Estimates, from a fitted model

Columns: ML-estimated a lattice parameter [Å]; ML-estimated modulus of compression [GPa]; ML-estimated volume per atom [Å³]
tetragonal NdPr₂ClO₄ (No. 123) = 3.981 90 17.3
BNO2 (Fd-3m) = 7.10 25.8 12.0
tetragonal EuRu₂Pt₉.₉₄Ga₀.₀₆ (No. 134) = 6.68 229 16.0
cubic ZrInCu₄ (No. 216) = 6.94 129 14.6
hexagonal SAl₄Ga (No. 191) = 5.886 66 19.6
LaAlNi2 (Fm-3m) = 5.094 82 18.0
cubic LaMn₃S₂ (No. 212) = 5.687 74 18.0
cubic Si₄Te₅Pb (No. 225) = 7.81 32.6 29
cubic Na₇CoC₄ (No. 218) = 8.63 33.8 19.0
tetragonal Ca₂SbH₄F₁₃ (No. 95) = 7.23 32.1 11.8
cubic La₀.₈Eu₀.₂Pd₃ (No. 221) = 4.325 123 18.1
hexagonal TbVGe₃ (No. 194) = 6.153 106 18.0
rhombohedral LaFe₃ (No. 166) = 5.309 84 17.1
hexagonal LaHSe (No. 194) = 4.255 73 20
hexagonal PrPPt (No. 189) = 4.366 127 20
hexagonal CeRuPb (No. 189) = 7.79 86 23
tetragonal Zn₁.₂₁Pt₀.₇₉ (No. 123) = 3.680 149 14.9
cubic Cd₀.₁₆Zn₀.₈₄Te (No. 216) = 6.285 48.3 29
Ba3PCl3 (Pm-3m) = 5.878 29.5 35
cubic Ba₆Gd₇O₁₆ (No. 220) = 7.48 100 17.9
cubic SrB₂N₄C₄ (No. 227) = 9.03 39.5 14.5
hexagonal Mg₂PdSi (No. 194) = 4.548 84 17.1
cubic Hf₀.₇₃Ta₀.₂₇C₀.₉₆ (No. 225) = 4.677 267 12.2
cubic Gd₃.₇₇CoI₁.₂₃ (No. 216) = 9.22 39.9 29